These calculated values have been blurred a little, so none is exact.

As for the Si$_{0.5}$Ge$_{0.5}$/Ge(001) interface containing Br interstitials (2D concentration of 1.55×10¹⁴ atoms per cm²) (remark: the alloy is an ordered stand-in), the segregation energy relative to bulk germanium with approximate HSE06 comes out at -0.1 eV.
For the impurity segregation energy (interface minus bulk GaSb) of the N-on-Sb substitutional defect at the interface of InAs on (001)-oriented GaSb (2D concentration of 1.33×10¹⁴ atoms per cm²), approximate r2SCAN yields -0.3 eV.
If you need the segregation energy relative to bulk silicon for O as an interstitial at the interface of Si0.5Ge0.5 on Si(110) (1.19×10¹⁴ per cm²) (remark: the alloy is an ordered stand-in), approximate r2SCAN gives -0.17 eV.
Going by approximate r2SCAN, the impurity segregation energy (interface minus bulk Si$_{0.5}$Ge$_{0.5}$) for thallium substituted for germanium or silicon at the interface of Si$_{0.5}$Ge$_{0.5}$ grown on Si(110) (2D concentration of 1.19×10¹⁴ atoms per cm²) (remark: the alloy is an ordered stand-in) should be about -0.01 eV.
With exchange and correlation described by approximate r2SCAN, the segregation energy relative to bulk germanium for an interfacial Sn_Ge or Sn_Si defect in the Ge/Si(001) heterostructure (2D concentration of 1.69×10¹⁴ atoms per cm²) is -0.04 eV.
The table lists the approximate HSE06 impurity segregation energy (interface minus bulk In$_{0.25}$Ga$_{0.75}$N) for Mn in place of Ga or In at the interface of In0.25Ga0.75N on GaN(0001) (2.85×10¹⁴ per cm²) (remark: a nearly equal site gives another shift) as 0.00 eV.
For a system consisting of Si incorporated on Al or Ga sites at the Al$_{0.25}$Ga$_{0.75}$As/GaAs(001) heterojunction interface (2D concentration of 0.78×10¹⁴ atoms per cm²), the approximate r2SCAN impurity segregation energy (interface minus bulk GaAs) is about 0.0 eV.
The impurity segregation energy (interface minus bulk In$_{0.25}$Ga$_{0.75}$As) that approximate r2SCAN assigns to Se in place of As at the interface of In0.25Ga0.75As on GaAs(001) (0.78×10¹⁴ per cm²) is 0.0 eV.
